Machine-learning estimates, not calculations

ML-predicted HSE06 predicts that one As atom in place of a host O atom paired with one Cu atom in place of a host Ti atom at nearest-neighbour distance in rutile TiO2 (remark: shallow levels aren't counted) has a distance of the +3/+2 level below the conduction band of 1.84 eV.
ML-predicted HSE06 predicts that the I_O-O_i complex in monoclinic HfO2 (P21/c) (remark: shallow levels aren't counted) has a +7/+5 transition level relative to the CBM (downward) of 5.4 eV.
ML-estimated HSE06 predicts that Mg on Ca's site next to Re on Ca's site in CaF2 (Fm-3m) (remark: shallow levels aren't counted) has a E_C − ε(+1/0) of 2.85 eV.
ML-predicted HSE06 gives the nearest-neighbour configuration of Ta on the Ga sublattice and a single Cu interstitial in zinc-blende GaAs (F-43m) (remark: shallow levels aren't counted) a depth of the +2/+1 level below the CBM of 0.86 eV.
ML-estimated HSE06 gives Si on Ga's site next to a vacancy of Zn in InGaZnO4 (P2/m) (an ordered alloy) (remark: shallow levels aren't counted) a +2/-1 level below the conduction band minimum of 2.09 eV.
ML-estimated HSE06 predicts that the Mg_In substitutional defect as a nearest neighbour of Br substituting for O in bixbyite In2O3 (remark: shallow levels aren't counted) has a +2/0 level below the conduction band minimum of 1.76 eV.
ML-predicted HSE06 gives a F atom at an interstitial site next to interstitial Na in wurtzite ZnO (remark: shallow levels aren't counted) a +1/0 level below the conduction band minimum of 2.35 eV.
ML-HSE06 predicts that the Cd_Si-Mo_C pair in 4H-SiC (remark: shallow levels aren't counted) has a transition level below conduction band (+2/+1) of 2.96 eV.
surrogate HSE06 predicts that Y on Mo's site next to a vacancy of S in molybdenite (MoS2) (P63/mmc) (remark: shallow levels aren't counted) has a 0/-1 transition level relative to the CBM (downward) of 1.36 eV.
estimated HSE06 gives the V_C-Cl_i complex in diamond (C) (remark: shallow levels aren't counted) a transition level below conduction band (+1/0) of 4.38 eV.